Rough figures, taken from calculations and perturbed at random.

Entry for an interstitial chlorine atom at the interface of In₀.₅Ga₀.₅As grown on (001)-oriented InP (1.43×10¹⁴ cm⁻²) (remark: a nearly equal site gives another shift): approximate DFT-HSE06 shift of the band offsets (In0.5Ga0.5As less InP) = about -0.1 eV.
Approximate DFT-r2SCAN shift of the band offsets (Al0.5Ga0.5As less GaAs) for Sc substituting for Al or Ga at the Al₀.₅Ga₀.₅As/GaAs(001) interface (0.78×10¹⁴ cm⁻²): about 0.01 eV.
For the shift of the band offsets (Al0.5Ga0.5As less GaAs) of interfacial As-site Bi in the Al₀.₅Ga₀.₅As/GaAs(001) heterostructure (1.56×10¹⁴ cm⁻²), approximate DFT-r2SCAN yields about 0.0 eV.
We report the approximate DFT-r2SCAN shift of the band offsets (Si0.5Ge0.5 less Si) for Sn in place of Ge or Si at the interface of Si0.5Ge0.5 on Si(110) (1.19×10¹⁴ per cm²) (remark: the alloy is an ordered stand-in) as about -0.01 eV.
Based on approximate DFT-HSE06, the shift of the band offsets (Ge less Si0.25Ge0.75) for substitutional Sn on Ge or Si sites at the Ge/Si₀.₂₅Ge₀.₇₅(001) interface (1.59×10¹⁴ cm⁻²) (remark: the alloy is an ordered stand-in) is estimated at about 0.0 eV.
Evaluating the shift of the band offsets (Si less Si0.75Ge0.25) for Pb in place of Ge or Si at the interface of Si on Si0.75Ge0.25(001) (1.66×10¹⁴ per cm²) (remark: the alloy is an ordered stand-in) with approximate DFT-HSE06 gives about 0.01 eV.
System: iron incorporated on aluminum, gallium or indium sites at the interface between In₀.₅Al₀.₅P and the In₀.₅Ga₀.₅P(001) substrate (1.55×10¹⁴ cm⁻²); functional: approximate DFT-HSE06; shift of the band offsets (In0.5Al0.5P less In0.5Ga0.5P): about 0.0 eV.
We report the approximate DFT-HSE06 shift of the band offsets (In0.5Al0.5As less In0.5Ga0.5As) for B in place of Al, Ga or In at the interface of In0.5Al0.5As on In0.5Ga0.5As(001) (1.44×10¹⁴ per cm²) as about -0.01 eV.
Note on Sc substituting for Ga or In at the In₀.₅Ga₀.₅As/InP(001) interface (1.43×10¹⁴ cm⁻²): shift of the band offsets (In0.5Ga0.5As less InP) with approximate DFT-HSE06 is 0.01 eV.
Method: approximate DFT-r2SCAN; property: shift of the band offsets (In0.25Ga0.75N less GaN); structure: Sc substituting for Ga or In at the In₀.₂₅Ga₀.₇₅N/GaN(0001) interface (2.85×10¹⁴ cm⁻²) (remark: a nearly equal site gives another shift); value: 0.1 eV.
Approximate DFT-r2SCAN predicts the shift of the band offsets (Si0.5Ge0.5 less Si) for O (interstitial) at the boundary between the Si₀.₅Ge₀.₅ layer and the underlying Si(111) (0.65×10¹⁴ cm⁻²) (remark: the alloy is an ordered stand-in) to be about -0.01 eV.
Our approximate DFT-r2SCAN estimate of the shift of the band offsets (In0.5Al0.5As less InP) for Sb substituting for As or P at the In₀.₅Al₀.₅As/InP(001) interface (0.72×10¹⁴ cm⁻²) is -0.01 eV.
For the shift of the band offsets (In0.5Al0.5As less In0.5Ga0.5As) for scandium incorporated on aluminum, gallium or indium sites at the interface between In₀.₅Al₀.₅As and the In₀.₅Ga₀.₅As(001) substrate (0.72×10¹⁴ cm⁻²), the approximate DFT-r2SCAN value is 0.02 eV.
